A H interstitial defect in MgCdZn<sub>2</sub>Se<sub>4</sub> [I-42m, #121] (at the chemical potential limit most favorable to the defect) was studied in ML-r2SCAN+rVV10 with HSE06 band edges (remark: further charges may be stable), where its ΔH<sub>f</sub> (E<sub>F</sub> = E<sub>VBM</sub> + E<sub>g</sub>/2) equals 1.79 eV.

non-crystalline gallium-tellurium-selenium (31 at.% Ga, 62 at.% Te and 7 at.% Se) was studied in an ML model of a learned potential, where its density (d) equals 5.20 g/cm3.

a film of TiC on α-Ga<sub>2</sub>O<sub>3</sub>(11-20) was studied in ML-r2SCAN with HSE06 band edges (remark: this method failed a lab check), where its Schottky barrier to the conduction band equals 0.30 eV.

Within an ML model of a dielectric-dependent hybrid+SOC, NaTa0.5Nb0.5O3/SrZrO3 on Ba0.5Sr0.5Hf0.25Sn0.75O3(001) (remark: this method failed a lab check) is found to have a valence-band offset (NaTa<sub>0.5</sub>Nb<sub>0.5</sub>O<sub>3</sub> minus SrZrO<sub>3</sub>) of 0.63 eV.

Within ML-r²SCAN, a (0001)-oriented surface of Nb<sub>6</sub>Ru [P-3m1, #164] is found to have a surface energy of 2.61 J m⁻².

non-crystalline In-Sn-Al-O (cation ratio In:Sn:Al = 72:17:11) was studied in ML-r2SCAN+rVV10 (remark: a learned potential made the glass), where its Young's modulus equals 114 GPa.

the cubic ScAl<sub>3</sub>(111)/rhombohedral CdCN<sub>2</sub>(01-12) interface was studied in ML-r2SCAN+rVV10 with HSE06 band edges (remark: this method failed a lab check), where its Schottky barrier to the conduction band equals 1.55 eV.

Within ML-HSE06, C<sub>5</sub>H<sub>18</sub>N<sub>2</sub>O<sub>21</sub>Se<sub>6</sub>Mo<sub>3</sub> [P1, #1] is found to have an estimated band gap of 3.79 eV.

Ba<sub>6</sub>Y<sub>2</sub>Nb<sub>3</sub>As<sub>6</sub>O<sub>27</sub>F<sub>9</sub> [P3m1, #156] was studied in ML-r²SCAN, where its static dielectric constant ε<sub>0</sub> equals 13.9.

Within ML-r2SCAN with HSE06 band edges, Zr5Si3 on 6H-SiC(000-1) (remark: this method failed a lab check) is found to have a Schottky barrier to the conduction band of 0.92 eV.

Mg<sub>9</sub>Ge<sub>2</sub>Ir<sub>3</sub>Pd<sub>10</sub>Rh<sub>2</sub> [P4<sub>2</sub>/mnm, #136] was studied in ML-r²SCAN, where its estimated band gap equals 0.00 eV.

C<sub>12</sub>H<sub>12</sub>N<sub>4</sub>NiO<sub>4</sub> [Fddd, #70] was studied in ML-r2SCAN+rVV10, where its effective mass of electrons equals 6.0 m_0.